{"formula": "tetragonal NaRbGa₂Te₄", "sg": "I422, tetragonal", "xc": "ML-r2SCAN+rVV10", "m_h* [m_0]": 0.71}
{"formula": "monoclinic Na₃Ca₂PaS₆", "sg": "C2/m, monoclinic", "xc": "ML-r2SCAN+rVV10", "m_h* [m_0]": 2.55}
{"formula": "rhombohedral LiBa₃TaO₆", "sg": "R-3c, rhombohedral", "xc": "ML-r²SCAN", "m_h* [m_0]": 4.2}
{"formula": "NiRh2F8", "sg": "P21/c", "xc": "ML-r2SCAN+U", "m_h* [m_0]": 11.4}
{"formula": "orthorhombic BaSc₃V₆I₃O₂₅", "sg": "Pccm, orthorhombic", "xc": "ML-r2SCAN+U", "m_h* [m_0]": 11.3}
{"formula": "orthorhombic stannous metaphosphate", "sg": "Pbcm, orthorhombic", "xc": "ML-r²SCAN", "m_h* [m_0]": 3.11}
{"formula": "triclinic Li₂Mg(H₂P₂O₇)₂·2H₂O", "sg": "P-1, triclinic", "xc": "ML-r²SCAN", "m_h* [m_0]": 18.2}
{"formula": "monoclinic Nb₃Se₅Cl₇", "sg": "P2₁/m, monoclinic", "xc": "ML-r2SCAN+rVV10", "m_h* [m_0]": 3.21}